Machine-learning estimates, not calculations

cubic diamond (C), As on a lattice site adjacent to K on a lattice site / ML-predicted DFT-HSE06 (remark: shallow levels aren't counted) / (0/+1) donor level above the valence band: 0.9 eV
monoclinic HfO2, Cu substituting for Hf adjacent to Na substituting for Hf / ML-predicted DFT-HSE06 (remark: shallow levels aren't counted) / (−2/−1) double acceptor level above the valence band: 1.12 eV
diamond cubic Si (space group Fd-3m, no. 227), Cr interstitial adjacent to the Li interstitial / surrogate DFT-HSE06 (remark: shallow levels aren't counted) / (+1/+2) double donor level above the valence band: 0.63 eV
low quartz (O2Si), Zr substituting for Si adjacent to the Cr interstitial / ML-predicted DFT-HSE06 (remark: shallow levels aren't counted) / (0/+1) donor level above the valence band: 4.55 eV
wurtzite AlN (space group P63mc), Li on Al's site next to Ta on Al's site / ML-estimated DFT-HSE06 (remark: shallow levels aren't counted) / (+1/+2) double donor level above the valence band: 0.18 eV
C-type O3Y2, As substituting for Y adjacent to F substituting for O / ML-estimated DFT-HSE06 (remark: shallow levels aren't counted) / (−5/−3) transition level above the valence band: 5.63 eV
4H-CSi (space group P63mc, no. 186), As substituting for C adjacent to the Be interstitial / ML-estimated DFT-HSE06 (remark: shallow levels aren't counted) / (+1/+3) transition level above the valence band: 1.41 eV
wurtzite GaN (space group P63mc, no. 186), Cu substituting for Ga adjacent to the O interstitial / ML-predicted DFT-HSE06 (remark: shallow levels aren't counted) / (−2/−1) double acceptor level above the valence band: 2.05 eV
rutile TiO2 (space group P42/mnm), Ge on Ti's site next to Zn on Ti's site / ML-estimated DFT-HSE06 (remark: shallow levels aren't counted) / (−2/0) transition level above the valence band: 0.66 eV
wurtzite ZnO (space group P63mc), C on O's site next to In on Zn's site / estimated DFT-HSE06 (remark: shallow levels aren't counted) / (0/+1) donor level above the valence band: 1.28 eV
rutile GeO2, Lu substituting for Ge adjacent to the vanadium interstitial / ML-DFT-HSE06 (remark: shallow levels aren't counted) / (0/+1) donor level above the valence band: 3.16 eV
rhombohedral perovskite AlLaO3, Ca substituting for La adjacent to Zn substituting for La / ML-estimated DFT-HSE06 (remark: shallow levels aren't counted) / (−4/−2) transition level above the valence band: 5.2 eV
monoclinic O2Zr (space group P21/c, no. 14), I substituting for O adjacent to the Li interstitial / estimated DFT-HSE06 (remark: shallow levels aren't counted) / (+4/+5) transition level above the valence band: 0.14 eV
ordered Hf0.5Zr0.5O2 (space group Pc, no. 7), La substituting for Zr adjacent to the Cu interstitial, ordered alloy / ML-predicted DFT-HSE06 (remark: shallow levels aren't counted) / (+1/+2) double donor level above the valence band: 0.77 eV
BN (space group F-43m, no. 216), O substituting for N adjacent to Sr substituting for B / ML-predicted DFT-HSE06 (remark: shallow levels aren't counted) / (−1/0) acceptor level above the valence band: 5.53 eV
zinc-blende InP (space group F-43m, no. 216), Re substituting for In adjacent to a vacancy on the P sublattice / ML-DFT-HSE06 (remark: shallow levels aren't counted) / (−1/0) acceptor level above the valence band: 1.22 eV